Estimated by a model fitted to DFT

With ML-estimated r²SCAN+rVV10, we obtain for ZrSi2(010) (Cmcm)/Ti6Ge5(010) (Ibam) a separation work of 3.2 J m-2.
With ML-estimated r²SCAN+rVV10, we obtain for Ba2OTe(001) (P4/nmm)/BaCu2O2(001) (I41/amd) a separation work of 0.7 J m-2.
Calculations on Os(0001) on ZrN(110) (rock salt structure) with ML-estimated r²SCAN+rVV10 (remark: this method has passed no lab check, and failed one on pairs that react) yield an ideal work of separation (W_sep) of 3.8 J m-2.
Calculations on NbO(110) (Pm-3m)/Sr2GeSe4(010) (Ama2) with ML-estimated r²SCAN+rVV10 (remark: this method failed a lab check: work of separation) yield a separation work of 1.6 J m-2.
Calculations on Nb4AlC3(0001) (P63/mmc)/Cu3TaSe4(110) (P-43m) with ML-estimated r²SCAN+rVV10 (remark: this method failed a lab check: work of separation) yield a separation work of 1.8 J m-2.